Q: What does ML-r2SCAN give for Ag2K3TlF6 in C2/m?
A: The effective mass of holes is 5.0 m_0.